# Learned estimates of DFT results (not calculations)

- orthorhombic AlGaN2(100) [wurtzite (11-20)]/trigonal AlPO4(0001): ML-r2SCAN+rVV10 with HSE06 band edges band offset VBM(AlGaN2) − VBM(AlPO4) 2.36 eV
- cubic Rb2PtCl6(110)/cubic SrTiO3(110): ML-r2SCAN+rVV10 with HSE06 band edges band offset VBM(Rb2PtCl6) − VBM(SrTiO3) -1.02 eV
- monoclinic Pb2O3(10-1)/cubic YN(100): ML-r2SCAN+rVV10 with HSE06 band edges band offset VBM(Pb2O3) − VBM(YN) -1.21 eV
- hexagonal LaSeF(0001)/orthorhombic Sr2SnS4(100): ML-r2SCAN+rVV10 with HSE06 band edges band offset VBM(LaSeF) − VBM(Sr2SnS4) 1.10 eV
- tetragonal SnF4(001)/palmierite-type Sr3V2O8(0001): ML-r2SCAN+rVV10 with HSE06 band edges band offset VBM(SnF4) − VBM(Sr3V2O8) -4.78 eV
- rhombohedral KNdTe2(10-11)/trigonal Ac2O3(0001): ML-r2SCAN+rVV10 with HSE06 band edges (remark: 4f levels left out) band offset VBM(KNdTe2) − VBM(Ac2O3) 1.65 eV
- hexagonal MoS2(0001)/tetragonal AgGaS2(110): ML-r2SCAN+rVV10 with HSE06 band edges band offset VBM(MoS2) − VBM(AgGaS2) 0.78 eV
- scheelite-type CaZnF4(112)/cubic InP(110): ML-r2SCAN+rVV10 with HSE06 band edges band offset VBM(CaZnF4) − VBM(InP) -4.80 eV
- orthorhombic BaCl2(001)/cubic Si(100), fit 3: ML-r2SCAN+rVV10 with HSE06 band edges band offset VBM(BaCl2) − VBM(Si) -3.53 eV
- P-3m1 SnS2(0001) on P213 RuSi(110): ML-r2SCAN+rVV10 with HSE06 band edges band offset VBM(SnS2) − VBM(RuSi) -1.39 eV
- cubic Si(111)/matlockite-type NdOCl(001): ML-r2SCAN+rVV10 with HSE06 band edges (remark: 4f levels left out) band offset VBM(Si) − VBM(NdOCl) 3.13 eV
- B3 AlSb(110)/cubic Cu3NbS4(110): ML-r2SCAN+rVV10 with HSE06 band edges band offset VBM(AlSb) − VBM(Cu3NbS4) 1.21 eV
- Cmc21 SrBi2Ta2O9(110) on Fm-3m CaF2(111): ML-r2SCAN+rVV10 with HSE06 band edges band offset VBM(SrBi2Ta2O9) − VBM(CaF2) 2.62 eV
- cubic TiCoSb(110)/cubic Si(110): ML-r2SCAN+rVV10 with HSE06 band edges band offset VBM(TiCoSb) − VBM(Si) -0.34 eV
- cubic RuSe2(100)/tetragonal AuI(001): ML-r2SCAN+rVV10 with HSE06 band edges band offset VBM(RuSe2) − VBM(AuI) -0.22 eV
- cubic ErNiSb(110)/cubic Ge(111): ML-r2SCAN+rVV10 with HSE06 band edges (remark: 4f levels left out) band offset VBM(ErNiSb) − VBM(Ge) -0.12 eV